{"formula": "BaNb5", "sg": "P-3m1, trigonal", "xc": "ML-r2SCAN+rVV10", "magnetic moment per atom [μB/atom]": 0.001}
{"formula": "LaPt3Ga2", "sg": "P6/mmm, hexagonal", "xc": "ML-r2SCAN", "density of electronic states at εF [per eV per atom]": 0.357}
{"formula": "LiLu2AgCl8", "sg": "P-1, triclinic", "xc": "ML-HSE06", "reflectance in the transparent region below the gap": 0.073}
{"formula": "Gd2Cu2O5", "sg": "P-1, triclinic", "xc": "ML-PBEsol+U", "integrated molar absorption coefficient of the strongest IR band [km/mol]": 964}
{"formula": "SrYAgTe3", "sg": "P21/m, monoclinic", "xc": "ML-r2SCAN+rVV10", "predicted direct-gap volume deformation potential aV [eV]": 1.74}
{"formula": "LiPO4", "sg": "P2/c, monoclinic", "xc": "ML-r2SCAN", "phonon contribution to the Helmholtz free energy (T = 600 K) [meV per atom]": 4}
{"formula": "NaK2Ag3P2", "sg": "R-3m, rhombohedral", "xc": "ML-r2SCAN+rVV10", "density-of-states mass md* for holes [mₑ]": 1.64}
{"formula": "NaNdS2", "sg": "R-3m, rhombohedral", "xc": "ML-r2SCAN", "highest zone-centre LO frequency [cm⁻¹]": 303}
{"formula": "HfNbN", "sg": "C2/m, monoclinic", "xc": "ML-r2SCAN", "solar absorptivity of the opaque material [%]": 44.9}
{"formula": "C31H41ClInHf5O", "sg": "P1", "xc": "ML-HSE06", "predicted minimum direct energy gap [eV]": 2.67}
{"formula": "SrSbCuS3", "sg": "P21/m, monoclinic", "xc": "ML-r2SCAN", "constant-volume specific heat capacity at 298 K [J/g·K]": 0.383}
{"formula": "MgH13C20N15", "sg": "Fddd, orthorhombic", "xc": "ML-r2SCAN+rVV10", "hydrostatic pressure coefficient of the energy gap [meV/GPa]": -58}